A fitted model's guesses for materials that may not exist:

[ML-r2SCAN+rVV10] stack of two CuCl(OLi) monolayers (remark: this method failed a lab check): interlayer separation energy = 0.28 J/m2
[ML-r²SCAN] Zn₄PS₂Br in I4̄2m: bulk modulus B = 62 GPa
[ML-r2SCAN with HSE06's shift] amorphous Ti43Zr30Mo19Si8 oxide (remark: a learned potential made the glass; this method failed a lab check): predicted Tauc-plot optical bandgap = 4.0 eV
[ML-HSE] NaAlGe2Se2 in R3m: predicted band gap = 1.0 eV